Ag1 P15 [#2], Ta substitutional on P (TaP); ML-HSE06 (remark: further charges may be stable); (1-/0) CTL above the VBM: 1.14 eV
AgAuO2 [P21/c], N on O's site; ML-HSE06 (remark: further charges may be stable); (1-/0) CTL above the VBM: 1.28 eV
As12 Ga1 In14 P3 [#5], C substitutional on P (CP); ML-HSE06 (remark: further charges may be stable); (1-/0) CTL above the VBM: 0.02 eV
ZnZrNb2O8 [P2], Nb vacancy; ML-r²SCAN with HSE06 band edges (remark: further charges may be stable); (1-/0) CTL above the VBM: 1.85 eV